Estimates from a network trained on simulations for known or invented materials.

| Formula | Symmetry | Case | Functional | Remark | Result |
|---|---|---|---|---|---|
| amorphous B₁₆Co₈₂Mo₂ alloy | - | - | ML-DFT (r2SCAN) | a learned potential made the glass; the modulus is about 15% above a fully relaxed glass's | Young's modulus 172 GPa |
| Ca₃Ti₂O | Pbam, orthorhombic | - | ML-r2SCAN+rVV10 | - | E_form -0.9 eV atom⁻¹ |
| Ga2Zr5N3 | R-3m | (10-14) surface | ML-DFT (r2SCAN) | - | workfunction 3.3 eV |
| P63/mmc Sr(10-10) on P-3m1 La2O3(0001) | - | - | ML-r2SCAN+rVV10 with HSE06 band edges | this method failed a lab check | ΦBn 0.9 eV |
| P4S3I2 | P-1 | (100) surface | ML-DFT (r2SCAN) | - | ionization potential 6.2 eV |
| LiGe₂N₃ | P6₁, hexagonal | (112̄0) slab | ML-DFT (r2SCAN) | - | ionization potential 5.6 eV |
| CuIr | Pm3̄m, cubic | (110) slab | ML-RPBE | - | H adsorption energy (RPBE) -0.4 eV |
| a-Al₂O₃-SiO₂-La₂O₃ (35.8 mol% Al₂O₃ and 10.2 mol% La₂O₃, balance SiO₂) | - | - | an ML model of a learned potential | - | mass per unit volume 3.2 g/cm³ |
| Al₂₇As₂₄Se₄ | R3, rhombohedral | - | ML-r2SCAN+rVV10 | - | rigidity modulus 35 GPa |
| I41/amd Mo2N(001) on P21/c ZnAs2(100) | - | - | ML-r2SCAN+rVV10 | this method failed a lab check | separation work 1.7 J/m² |
| junction between BaTi₀.₅Hf₀.₅O₃ and BiSc₀.₂₅Al₀.₇₅O₃ on a (001) BaHf₀.₅Ti₀.₅O₃ substrate | - | - | an ML model of a dielectric-dependent hybrid + SOC | this method failed a lab check | valence-band edge of BaHf₀.₅Ti₀.₅O₃ above that of BiAl₀.₇₅Sc₀.₂₅O₃ -0.6 eV |
| ZrGa/c-BN (110) metal-semiconductor junction | - | - | ML-DFT (r2SCAN) | - | specific interfacial energy 3.0 J/m² |
| ordered SrSe₀.₈Te₀.₂ | R3m, rhombohedral | bismuth substituting for selenium (Bi_Se), in the growth limit that most favours this defect | ML-r2SCAN+rVV10 with HSE06 band edges | further charges may be stable | defect formation energy with EF halfway between the VBM and CBM 1.0 eV |
| CdGaAsS | C222₁, orthorhombic | phosphorus substituting for sulfur (P_S) | ML-r2SCAN with HSE06 band edges | further charges may be stable | trap level Et − Ev (0/−) 0.2 eV |
| Rh₃Mg₄Pd | P4/mmm, tetragonal | - | ML-DFT (r2SCAN) | - | rigidity modulus 64 GPa |
| yttrium oxycyanamide (Y₂O₂(CN₂)) | P6₃/mmc, hexagonal | yttrium antisite on the nitrogen site (Y_N) | ML-hybrid DFT (HSE06) | further charges may be stable | trap level Et − Ev (+/0) 3.4 eV |
| AuHfO₂ | I4₁/amd, tetragonal | (001) slab | ML-r2SCAN+rVV10 | - | surface energy 1.0 J/m² |
| a-Si₀.₈₃Al₀.₁₇OxNy (N/(N+O) = 0.57) | - | - | ML-r2SCAN+rVV10 | a learned potential made the glass | formation energy per atom -1.8 eV atom⁻¹ |
| Y₃Th₄N₇ | R3, rhombohedral | - | ML-DFT (PBEsol) | - | E_form -1.7 eV atom⁻¹ |
| Ti₅WAlSnO | Pmn2₁, orthorhombic | (101) slab | ML-DFT (PBEsol) | - | surface energy 2.0 J/m² |
| Ba₂InScSe₅ | Fddd, orthorhombic | - | ML-r2SCAN+rVV10 | without LO-TO splitting | top zone-centre optical mode 285 cm⁻¹ |
| CaSnGe2Se4 | P-4m2 | - | ML-hybrid DFT (HSE06) | - | predicted Eg 0.2 eV |
| ScLaAg₆ | P6₃/mmc, hexagonal | - | ML-DFT (r2SCAN) | - | rigidity modulus 24 GPa |
| NbN | P-6m2 | N migration by the vacancy mechanism, path: the easiest | ML-r2SCAN on a learned potential's paths | - | activation barrier for hopping 3.9 eV |
| Ir₄Be₃Hf | P4/mmm, tetragonal | (001) slab | ML-RPBE | - | H adsorption energy (RPBE) -0.6 eV |
| RbNa₂VO₄ | I4̄2m, tetragonal | - | ML-hybrid DFT (HSE06) | - | clamped-ion dielectric permittivity ε(∞) 2.6 |
| ThTaN₃ | Pm3̄m, cubic | (110) slab | ML-DFT (r2SCAN) | - | ionization potential 5.2 eV |
| CaTiAu₂Sn₂ | I4̄2d, tetragonal | - | ML-DFT (r2SCAN) | - | E_form -0.6 eV atom⁻¹ |
| junction between Al₀.₅₆₂₅Ga₀.₄₃₇₅As₀.₁₈₇₅P₀.₈₁₂₅ and Ga₀.₈₇₅In₀.₁₂₅As on a (110) AlAs₀.₆₈₇₅Sb₀.₃₁₂₅ substrate | - | - | ML-HSE06 + SOC | this method failed a lab check | valence-band edge of Al₀.₅₆₂₅Ga₀.₄₃₇₅As₀.₁₈₇₅P₀.₈₁₂₅ above that of In₀.₁₂₅Ga₀.₈₇₅As -0.5 eV |
| Ag3In on 3C-SiC(001) | - | - | ML-r2SCAN with HSE06 band edges | this method failed a lab check | ΦBn 0.5 eV |
| TlCoGaF₆ | C2, monoclinic | - | ML-r2SCAN+U+rVV10 | - | mh* 16 m_e |
| a-Ag₁₀Sb₁₅Se₅₂Ti₂₃ | - | - | ML-r2SCAN with HSE06's shift | a learned potential made the glass; this method failed a lab check | predicted Tauc-plot optical bandgap 1.4 eV |